ML estimates for materials that may not exist (not calculations):

When PtPa (space group I213, No. 199) is calculated with ML-DFT-r2SCAN, the mean sound speed is 1.66 km/s.

When TcNbZr (space group I4mm, No. 107) is calculated with ML-DFT-r2SCAN, the mean sound speed is 3.12 km/s.

When Mg14YCa (space group P4/mmm, No. 123) is calculated with ML-DFT-r2SCAN, the mean sound speed is 3.49 km/s.

When Sn3Al2Fe3 (space group P-1, No. 2) is calculated with ML-DFT-r2SCAN, the mean sound speed is 2.95 km/s.